Approximate values from a learned model for materials that may not exist (not first-principles results)

We ran ML-r2SCAN on the a-SiO2/a-HfO2 heterostructure with a ternary oxide interlayer of 50 cation% Ca and 50 cation% La (remark: a learned potential made the glass; this method failed a lab check; the HfO2 is largely crystalline) and found that its threshold voltage shift ΔVth is -0.789 V. We ran ML-r2SCAN on amorphous SiO2/HfO2 with an oxide layer of 50% Po and 50% Mg (remark: a learned potential made the glass; this method failed a lab check; the HfO2 is largely crystalline) and found that its threshold voltage shift ΔVth is -0.708 V. We ran ML-r2SCAN on the a-SiO2/a-HfO2 heterostructure with a ternary oxide interlayer of 75 cation% Ag and 25 cation% Lu (remark: a learned potential made the glass; this method failed a lab check; the HfO2 is largely crystalline) and found that its threshold voltage shift ΔVth is -0.870 V. We ran ML-r2SCAN on an amorphous SiO2–HfO2 dielectric stack incorporating an interlayer of zirconium oxide (remark: a learned potential made the glass; this method failed a lab check; the HfO2 is largely crystalline) and found that its threshold voltage shift ΔVth is -0.091 V. We ran ML-r2SCAN on the amorphous SiO2/HfO2 interface with 10.9×10¹⁴ cations per cm² (50% Sr, 50% W) added as an oxide layer (remark: a learned potential made the glass; this method failed a lab check; the HfO2 is largely crystalline) and found that its threshold voltage shift ΔVth is -0.662 V. When amorphous SiO2/HfO2 with an oxide layer of 50% Ra and 50% Zr is calculated with ML-r2SCAN (remark: a learned potential made the glass; this method failed a lab check; the HfO2 is largely crystalline), the threshold voltage shift ΔVth is -0.739 V. When the a-SiO2/a-HfO2 heterostructure with a ternary oxide interlayer of 75 cation% Sc and 25 cation% Nb is calculated with ML-r2SCAN (remark: a learned potential made the glass; this method failed a lab check; the HfO2 is largely crystalline), the threshold voltage shift ΔVth is -0.095 V. When amorphous SiO2/HfO2 with an oxide layer of 50% Tb and 50% Nd is calculated with ML-r2SCAN (remark: a learned potential made the glass; this method failed a lab check; the HfO2 is largely crystalline), the threshold voltage shift ΔVth is -0.508 V.